These calculated values have been blurred a little, so none is exact.

Q: What is the approximate HSE06+SOC ΔEv (GaAs relative to Al₀.₉₃₇₅Ga₀.₀₆₂₅P) for a GaAs/AlₓGa₁₋ₓP (x = 0.9375) heterostructure, (001) orientation, at the in-plane lattice constant of GaAs? A: about 0.7 eV.
The approximate HSE06 data give the ΔEm for 3D migration for interstitial hafnium diffusion in zincblende gallium monophosphide (net charge 0, unpaired electrons: 2) as 1.00 eV.
With exchange and correlation described by approximate r²SCAN, the impurity-vacancy binding energy (positive for attraction) for Mg migration by the vacancy mechanism in Cu (Fm-3m, fcc, on Cu's site, paired with a vacancy of Cu) is about 0.12 eV.
According to approximate HSE06, the metastable (0/−1) defect level below the bottom of the conduction band for an aluminum–phosphorus defect pair (Al(Si)–P(Si)) in zircon-type ZrSiO₄ equals about 0.28 eV.
Note that the approximate HSE06 (−1/−2) defect level above the top of the valence band for a strontium–tungsten defect pair (Sr(Hf)–W(Hf)) in monoclinic HfZrO₄ (hafnium zirconate) (Pc, ordered alloy phase) is about 3.99 eV.
In the approximate r²SCAN description of Zn_Ge or Zn_Si at the Ge/Si(111) interface (impurity sheet density 1.95×10¹⁴ cm⁻²), the energy of the substitutional solute in the first atomic layer on the Si side, relative to the primary interface site is 0.5 eV.
The highest TS energy among impurity hops for V(Si)-mediated Te(Si) diffusion in 4H-carborundum (singly positive, unpaired electrons: 1), according to approximate r²SCAN, is 4.49 eV.
Turning to the HgI₂/SnS vdW heterojunction (remark: this method failed a lab check: barrier for holes), the approximate r2SCAN+rVV10 with HSE06 band edges ΔEv (SnS relative to HgI₂) amounts to 1.5 eV.
When the InSe(0001) [P6̄m2]/Ca₃SiO(110) heterointerface is treated with approximate r2SCAN+rVV10 with HSE06 band edges, the ΔEc (InSe relative to Ca₃SiO) is -0.2 eV.
In the case of a RuAs₂(010)/BiAlO₃(112̄0) stack, the work per unit area to separate the interface into two free surfaces from approximate r2SCAN+rVV10 is about 1.1 J/m².
For the binding energy Eb (energy released on pairing) for (Ga(Ti)–Mg(Ti))× from Ga(Ti)× + Mg(Ti)× of a gallium–magnesium defect pair (Ga(Ti)–Mg(Ti)) in rutile (titanium(IV) oxide) (remark: sensitive to the host's soft mode; Ga_Ti–Mg_Ti(0) may not be converged), approximate HSE06 yields about -1.01 eV.
The approximate HSE06+SOC functional places the ΔEc (In₀.₃₇₅Al₀.₆₂₅As₀.₅₆₂₅Sb₀.₄₃₇₅ relative to In₀.₆₂₅Al₀.₃₇₅As) for an InₓAl₁₋ₓAs (x = 0.625)/In₀.₃₇₅Al₀.₆₂₅As₀.₅₆₂₅Sb₀.₄₃₇₅ heterostructure, (001) orientation, at the in-plane lattice constant of GaSb at 1.0 eV.
For an aluminum–tin defect pair (Al(Si)–Sn(Si)) in quartz (silicon(IV) oxide) (P3₂21), approximate r²SCAN gives the binding energy Eb (energy released on pairing) for (Al(Si)–Sn(Si))• from Al(Si)• + Sn(Si)× as -0.53 eV.
